Within ML-r2SCAN on a learned potential's paths, Cu vacancy migration in CuYP2S6 [P2_1, #4] (ion charge: 1, path: the easiest) is found to have a migration barrier of 0.93 eV.
Within ML-r2SCAN on a learned potential's paths, Zn vacancy migration in PbZnS2 [I-42d, #122] (ion charge: 2, path: the easiest) is found to have a migration barrier of 1.04 eV.
Ag vacancy migration in MgAg2SiSe2S2 [C2, #5] (ion charge: 1, path: the easiest) was studied in ML-HSE06 on a learned potential's paths, where its migration barrier equals 0.40 eV.
Cd hopping between interstitial positions in PbCdLa2O6 [R-3, #148] (ion charge: 2, path: the easiest) was studied in ML-r2SCAN on a learned potential's paths, where its migration barrier equals 0.42 eV.
H migration by the interstitial mechanism in Ca3LaH8 [Pm-3m] (path: the easiest) was studied in ML-r2SCAN on a learned potential's paths, where its migration barrier equals 0.52 eV.
Zn hopping between interstitial positions in ZnP2S6 [C2/c, #15] (ion charge: 2, path: the easiest) was studied in ML-r2SCAN+rVV10 on a learned potential's paths, where its migration barrier equals 0.69 eV.
Al vacancy migration in Al3InCaSi5O16 [P-1, #2] (ion charge: 3, path: the easiest) was studied in ML-r2SCAN on a learned potential's paths, where its migration barrier equals 2.30 eV.
Al vacancy migration in Al8Ti3 [C2/m, #12] (path: the easiest) was studied in ML-r2SCAN on a learned potential's paths, where its migration barrier equals 0.81 eV.
Within ML-HSE06 on a learned potential's paths, O vacancy migration in TaMg2LaO6 [P2_1, #4] (ion charge: -2, path: the easiest) is found to have a migration barrier of 0.70 eV.
Pu vacancy migration in RePuB4 [Pbam, #55] (path: the easiest) was studied in ML-r2SCAN on a learned potential's paths, where its migration barrier equals 3.28 eV.
Ni hopping between interstitial positions in nickel monoselenide [P4_2/m, #84] (ion charge: 2, path: the easiest) was studied in ML-r2SCAN on a learned potential's paths, where its migration barrier equals 0.49 eV.
Within ML-r2SCAN on a learned potential's paths, La vacancy migration in lanthanum orthovanadate [I4_1/a, #88] (ion charge: 3, path: the easiest) is found to have a migration barrier of 2.54 eV.
Within ML-HSE06 on a learned potential's paths, Sr vacancy migration in alpha-strontium metatantalate (ion charge: 2, path: the easiest) is found to have a migration barrier of 3.40 eV.
Within ML-HSE06 on a learned potential's paths, Cd hopping between interstitial positions in CdK3GeTe4As4 [C2, #5] (ion charge: 2, path: the easiest) is found to have a migration barrier of 0.41 eV.
Be vacancy migration in Ta2MnBe2O8 [C2/c, #15] (ion charge: 2, path: the easiest) was studied in ML-HSE06 on a learned potential's paths, where its migration barrier equals 1.61 eV.
Within ML-r2SCAN on a learned potential's paths, Ge migration by the interstitial mechanism in Ba2Zn4GeSi3 [P-4m2] (path: the easiest) is found to have a migration barrier of 0.36 eV.
Within ML-r2SCAN+rVV10 on a learned potential's paths, Ca hopping between interstitial positions in calcium monosulfide [Fm-3m, #225] (ion charge: 2, path: the easiest) is found to have a migration barrier of 0.98 eV.
S vacancy migration in Ag2TeSeS2 [Cc, #9] (ion charge: -2, path: the easiest) was studied in ML-r2SCAN+rVV10 on a learned potential's paths, where its migration barrier equals 0.71 eV.
Within ML-r2SCAN on a learned potential's paths, O vacancy migration in tantalum(V) oxide [C2/c, #15] (ion charge: -2, path: the easiest) is found to have a migration barrier of 1.32 eV.
Si vacancy migration in FeSi8As7S8 [P1, #1] (ion charge: 3, path: the easiest) was studied in ML-r2SCAN+rVV10 on a learned potential's paths, where its migration barrier equals 1.17 eV.
Ca hopping between interstitial positions in ZnCdCa3As2Se2 [R3m, #160] (ion charge: 1, path: the easiest) was studied in ML-r2SCAN on a learned potential's paths, where its migration barrier equals 0.86 eV.
Within ML-r2SCAN on a learned potential's paths, Cd hopping between interstitial positions in cadmium diphosphide [C2/c, #15] (ion charge: 2, path: the easiest) is found to have a migration barrier of 0.32 eV.
Ag vacancy migration in AgCoMn2As4O14 [C2, #5] (ion charge: 2, path: the easiest) was studied in ML-r2SCAN+U on a learned potential's paths, where its migration barrier equals 1.06 eV.
Within ML-r2SCAN+rVV10 on a learned potential's paths, S vacancy migration in ZrCu2Te2S [C2/m, #12] (ion charge: -2, path: the easiest) is found to have a migration barrier of 1.68 eV.